Machine-learning estimates, not calculations

Q: What does ML-hybrid DFT (HSE06) give for the Ga(Si)–Pd(Si) pair in silicon?
A: The binding energy of the complex for (Ga(Si)-Pd(Si))^• from Ga(Si)′ + Pd(Si)^•• (isolated defects minus complex) is 1.2 eV.